Rough figures, taken from calculations and perturbed at random

Formula & Space group & Case & Functional & Remark & Result \\
\hline
Ge & Fd-3m & N substituting Ge and migrating via a Ge vacancy, q = -2, diamond-cubic, unpaired electrons: 1 & approximate r2SCAN & The search reached its limit of time before it had tried every likely hop, so a lower path is likelier than usual; r2SCAN's barrier changed by +0.30 eV from the smaller supercell to the larger, so it may not be converged in the cell's size; At the lowest form or the saddle a carrier is only weakly bound, and spreads over much of the supercell & diffusion barrier (in all three dimensions) 2.3 eV \\
W & Im-3m & substitutional Ta on the W sublattice diffusing with a W vacancy, bcc & approximate r2SCAN & - & migration barrier (in all three dimensions) 2.24 eV \\
SiGe & F-43m & interstitially diffusing Zn in the +2 charge state, ordered zinc-blende & approximate r2SCAN & - & diffusion barrier (in all three dimensions) 0.15 eV \\
SnO & - & N(O) diffusing via V(O) in charge state -1, tetragonal & approximate r2SCAN & In r2SCAN, at the highest saddle, a mostly filled level lies 0.15 eV above the host's conduction edge, so with that method's gap the defect may not hold this charge there & diffusion barrier (within the (0 0 1) plane) 1.81 eV \\